Surrogate-model predictions

ScGe2(010) (Cmcm) with an Au(111) (Fm-3m) overlayer; surrogate r2SCAN+rVV10; work of separation per unit area: 2.48 J m⁻²
SrBi2Ta2O9(100) (Cmc21) with a Ba3GeO(010) (Pnma) overlayer; surrogate r2SCAN+rVV10; work of separation per unit area: 1.28 J m⁻²
RbLaO2(10-14) (R-3m) with a C(0001) (P63/mmc) overlayer; surrogate r2SCAN+rVV10 (remark: this method failed a lab check: work of separation); work of separation per unit area: 0.36 J m⁻²
TiN(001)/BaWO4(101) (scheelite structure) interface; surrogate r2SCAN+rVV10 (remark: this method failed a lab check: a work of adhesion's change between two substrates); interface separation energy: 0.66 J m⁻²
LuPO4(100) (I41/amd) with a LiGa(110) (Fd-3m) overlayer; surrogate r2SCAN+rVV10 (remark: this method failed a lab check: work of separation); work of separation per unit area: 1.04 J m⁻²
Pm-3m ThRh3(111) on I-42d AgGaSe2(103); surrogate r2SCAN+rVV10 (remark: this method failed a lab check: work of separation); work of separation per unit area: 2.49 J m⁻²
Si(110) (Fd-3m) with an YRh2(100) (Fd-3m) overlayer; surrogate r2SCAN+rVV10 (remark: this method failed a lab check: work of separation); work of separation per unit area: 3.55 J m⁻²
InAs(100) (F-43m) with a GeO2(100) (P42/mnm) overlayer; surrogate r2SCAN+rVV10; work of separation per unit area: 0.66 J m⁻²
GaP(110) (F-43m) with a Cu6Sn5(110) (C2/c) overlayer; surrogate r2SCAN+rVV10 (remark: this method failed a lab check: work of separation); work of separation per unit area: 1.16 J m⁻²
P4/mmm TiAlN2(001) [rock salt (100)] on P63/mmc BN(0001); surrogate r2SCAN+rVV10 (remark: this method failed a lab check: work of separation); work of separation per unit area: 0.48 J m⁻²
Ag2O(110) (Pn-3m) with a Ru5Si3(110) (Pbam) overlayer; surrogate r2SCAN+rVV10 (remark: this method failed a lab check: work of separation); work of separation per unit area: 2.84 J m⁻²
LaAsTe(001) (Pnma) with a KLaTe2(11-20) (R-3m) overlayer; surrogate r2SCAN+rVV10; work of separation per unit area: 0.65 J m⁻²
AgAlO2(10-10) (P63/mmc) with a Fe(110) (Im-3m) overlayer; surrogate r2SCAN+rVV10 (remark: this method failed a lab check: work of separation); work of separation per unit area: 1.99 J m⁻²
CoAl(110)/ReB2(10−10) (rhenium diboride structure) interface; surrogate r2SCAN+rVV10 (remark: this method has passed no lab check, and failed one on pairs that react); interface separation energy: 4.48 J m⁻²
SrMg(100) (Pm-3m) with a Cu(100) (Fm-3m) overlayer; surrogate r2SCAN+rVV10; work of separation per unit area: 2.11 J m⁻²
Rh(001)/AlN(10−10) (wurtzite structure) interface; surrogate r2SCAN+rVV10 (remark: this method failed its lab check); interface separation energy: 3.26 J m⁻²
AgInO2(01-12) (R-3m) with a RbBr(100) (Fm-3m) overlayer; surrogate r2SCAN+rVV10; work of separation per unit area: 0.5 J m⁻²
GaN(10-10) (P63mc) with a CaIn2P2(0001) (P63/mmc) overlayer; surrogate r2SCAN+rVV10; work of separation per unit area: 1.54 J m⁻²
SrGd2O4(100) (Pnma) with a Zn(0001) (P63/mmc) overlayer; surrogate r2SCAN+rVV10 (remark: this method failed a lab check: work of separation); work of separation per unit area: 0.69 J m⁻²
P-421m BaTe3(100) on P-43m Cu3TaSe4(110); surrogate r2SCAN+rVV10; work of separation per unit area: 0.79 J m⁻²
Nb4N5(100) (I4/m) with a Nb3Se4(11-20) (P63/m) overlayer; surrogate r2SCAN+rVV10; work of separation per unit area: 1.21 J m⁻²
Pm-3m CsHgF3(110) on Ibam Ba2ZnAs2(010); surrogate r2SCAN+rVV10; work of separation per unit area: 1.55 J m⁻²
TiO2(112) (I41/amd) with a FeAs2(010) (Pnnm) overlayer; surrogate r2SCAN+rVV10; work of separation per unit area: 1.24 J m⁻²
PdTe(10-10) (P63/mmc) with an ErSb(100) (Fm-3m) overlayer; surrogate r2SCAN+rVV10; work of separation per unit area: 0.7 J m⁻²
RbO(001) (Immm) with a GaSb(100) (F-43m) overlayer; surrogate r2SCAN+rVV10; work of separation per unit area: 0.33 J m⁻²
V3B2(201) (P4/mbm) with a NiB(111) (Cmcm) overlayer; surrogate r2SCAN+rVV10; work of separation per unit area: 4.57 J m⁻²
SiSe2(010) (Ibam) with a Po(100) (Pm-3m) overlayer; surrogate r2SCAN+rVV10 (remark: this method failed a lab check: work of separation); work of separation per unit area: 0.31 J m⁻²
Fd-3m SrPd2(111) on Pbcn FeAl3Si2(110); surrogate r2SCAN+rVV10; work of separation per unit area: 2.23 J m⁻²
ThO2(110) (Fm-3m) with a Pd(110) (Fm-3m) overlayer; surrogate r2SCAN+rVV10 (remark: this method failed a lab check: work of separation); work of separation per unit area: 1.94 J m⁻²
AlInP2(100) (P-4m2) [zincblende (110)] with a V3Sb(110) (Pm-3n) overlayer; surrogate r2SCAN+rVV10 (remark: this method failed a lab check: work of separation); work of separation per unit area: 3.71 J m⁻²
CoAl(110)/Si-ended Mo3Si(110) (A15 structure) interface; surrogate r2SCAN+rVV10 (remark: this method has passed no lab check, and failed one on pairs that react); interface separation energy: 3.75 J m⁻²
BaCu2O2(100) (I41/amd) with a HfB2(11-20) (P6/mmm) overlayer; surrogate r2SCAN+rVV10 (remark: this method failed a lab check: work of separation); work of separation per unit area: 2.58 J m⁻²